Surrogate-model predictions

ML-predicted r2SCAN+rVV10 run on Ag2F(10-10) [P-3m1]/Rb2S3(110) [Cmc2_1] interface (remark: this method failed a lab check: work of separation) finished: work of separation = 0.73 J/m²
ML-predicted r2SCAN+rVV10 run on TaN(10-10) [P-6m2]/TlInSe2(211) [I4/mcm] interface (remark: this method failed a lab check: work of separation) finished: work of separation = 0.59 J/m²
ML-predicted r2SCAN+rVV10 run on ZrSiS(001) [P4/nmm]/Nb3Al2C(100) [P4_132] interface finished: work of separation = 1.76 J/m²
ML-predicted r2SCAN+rVV10 run on ThN(111) [Fm-3m]/CoGe2(110) [Cmce] interface finished: work of separation = 3.71 J/m²
ML-predicted r2SCAN+rVV10 run on I4/mmm Bi2O2Se(101) on Fm-3m SnTe(111) finished: work of separation = 0.39 J/m²
ML-predicted r2SCAN+rVV10 run on PtSi(011) [Pnma]/Mo5Si3(101) [I4/mcm] interface finished: work of separation = 3.46 J/m²
ML-predicted r2SCAN+rVV10 run on CoAl(110) [Pm-3m]/Ir(111) [Fm-3m] interface finished: work of separation = 4.9 J/m²
ML-predicted r2SCAN+rVV10 run on PrCd(111) [Pm-3m]/PdCoO2(01-15) [R-3m] interface finished: work of separation = 3.89 J/m²
ML-predicted r2SCAN+rVV10 run on NbAu2(11-20) [P6/mmm]/Mo(100) [Im-3m] interface finished: work of separation = 4.16 J/m²
ML-predicted r2SCAN+rVV10 run on Ir(100) [Fm-3m]/BaSe(100) [Fm-3m] interface (remark: this method failed a lab check: work of separation) finished: work of separation = 1.56 J/m²
ML-predicted r2SCAN+rVV10 run on P63/mmc TaS2(0001) on C2/m TaAs2(10-1) finished: work of separation = 0.46 J/m²
ML-predicted r2SCAN+rVV10 run on Im-3m Mo(100) on P-3m1 ZrTe2(0001) finished: work of separation = 1.83 J/m²
ML-predicted r2SCAN+rVV10 run on P-6m2 WC(11-20) on Cmcm CrB(010) finished: work of separation = 5.86 J/m²
ML-predicted r2SCAN+rVV10 run on Co2MnSi(110) [Fm-3m]/TaAs(103) [I4_1md] interface finished: work of separation = 2.67 J/m²
ML-predicted r2SCAN+rVV10 run on Bi2Ir2O7(100) [Fd-3m]/In(110) [I4/mmm] interface finished: work of separation = 2.2 J/m²
ML-predicted r2SCAN+rVV10 run on P-3m1 Ti2O(0001) on P63mc InN(10-10) (remark: this method failed a lab check: work of separation) finished: work of separation = 4.47 J/m²
ML-predicted r2SCAN+rVV10 run on Cu(100) [Fm-3m]/PbTe(110) [Fm-3m] interface (remark: this method failed a lab check: work of separation) finished: work of separation = 1.28 J/m²
ML-predicted r2SCAN+rVV10 run on In(101) coating on N-terminated Ti3AlN(001) (remark: this method has passed no lab check, and failed one on pairs that react) finished: work of separation = 1.81 J/m²
ML-predicted r2SCAN+rVV10 run on V(111) [Im-3m]/MoS2(0001) [P6_3/mmc] interface (remark: this method failed a lab check: work of separation) finished: work of separation = 2.17 J/m²
ML-predicted r2SCAN+rVV10 run on ZrRu(111) [Pm-3m]/InS(010) [Pnnm] interface (remark: this method failed a lab check: work of separation) finished: work of separation = 3.21 J/m²
ML-predicted r2SCAN+rVV10 run on Imma BaAg2(011) on Fm-3m LaMg3(111) finished: work of separation = 1.44 J/m²
ML-predicted r2SCAN+rVV10 run on PtIn2(110) [Fm-3m]/V3Si(100) [Pm-3n] interface finished: work of separation = 2.7 J/m²
ML-predicted r2SCAN+rVV10 run on ThIr5(0001) [P6/mmm]/Cr3C(010) [Pnma] interface finished: work of separation = 6.81 J/m²
ML-predicted r2SCAN+rVV10 run on Ti2GaN(0001) [P6_3/mmc]/Li2S(111) [Fm-3m] interface (remark: this method failed a lab check: work of separation) finished: work of separation = 1.04 J/m²
ML-predicted r2SCAN+rVV10 run on Pm-3m Ca3SnO(110) on F-43m ZnS(110) finished: work of separation = 0.88 J/m²
ML-predicted r2SCAN+rVV10 run on NbP(101) [I4_1md]/AgAlS2(101) [I-42d] interface (remark: this method failed a lab check: work of separation) finished: work of separation = 1.81 J/m²
ML-predicted r2SCAN+rVV10 run on Na(100) [Im-3m]/TaN(11-20) [P-6m2] interface finished: work of separation = 1.44 J/m²
ML-predicted r2SCAN+rVV10 run on ScRh3(110) [Pm-3m]/Ba2MgWO6(100) [Fm-3m] interface (remark: this method failed a lab check: work of separation) finished: work of separation = 2.02 J/m²
ML-predicted r2SCAN+rVV10 run on P63/mmc Zn(0001) on P63/mmc ScAl3C3(0001) (remark: this method failed a lab check: work of separation) finished: work of separation = 1.88 J/m²
ML-predicted r2SCAN+rVV10 run on PtCoO2(01-12) [R-3m]/Rh(111) [Fm-3m] interface finished: work of separation = 2.93 J/m²
ML-predicted r2SCAN+rVV10 run on Pa-3 MgSe2(100) on Fm-3m KCl(100) finished: work of separation = 0.3 J/m²
ML-predicted r2SCAN+rVV10 run on P42/mnm GeO2(100) on Pnma ThS2(100) finished: work of separation = 0.42 J/m²